crystal  space group  case  functional  ΔE_f [eV]
CaZn3Fe2Ti2O12  No. 123  neutral O monovacancy, at the O-rich extreme  ML-r2SCAN+U  0.28
Hf3SiO2  No. 194  neutral O monovacancy, at the O-rich extreme  ML-r²SCAN  4.98
Li2Cr2TiS6  No. 162  neutral Ti monovacancy, at the Ti-rich extreme  ML-r²SCAN  6.94
Al10Si3Sn2Te3Se2  No. 7  neutral Si monovacancy, at the Si-rich extreme  ML-r2SCAN+rVV10  2.68
Zr6Rh2In  No. 71  neutral Zr monovacancy, at the Zr-rich extreme  ML-r²SCAN  2.21
Ba3Pt2Si3  No. 63  neutral Pt monovacancy, at the Pt-rich extreme  ML-r²SCAN  2.62
SrBAlS4  P4/nbm  neutral S vacancy, S-rich  ML-r2SCAN+rVV10  3.61
TaIrAl2  P4/mmm  neutral Ir vacancy, Ir-rich  ML-r²SCAN  2.79